{"compound": "hexagonal potassium nonahydridorhenate", "space_group": "No. 189", "system": "T = 300 K", "method": "ML-DFT-r2SCAN", "isotopically pure lattice thermal conductivity [W/(m K)]": 1.43}
{"compound": "tetragonal ZnAl₄SiP₆", "space_group": "No. 113", "system": "temperature: 300", "method": "ML-DFT-r2SCAN", "mean lattice thermal conductivity with one isotope of each element at 300 K by the Boltzmann equation in r2SCAN [W/(m K)]": 38}
{"compound": "orthorhombic SrZn₂CrN₄", "space_group": "No. 31", "system": "T = 300 K", "method": "ML-DFT-r2SCAN", "isotopically pure lattice thermal conductivity [W/(m K)]": 5.2}
{"compound": "rhombohedral Bi₇O₁₀", "space_group": "No. 155", "system": "T = 300 K", "method": "ML-DFT-r2SCAN", "isotopically pure lattice thermal conductivity [W/(m K)]": 0.73}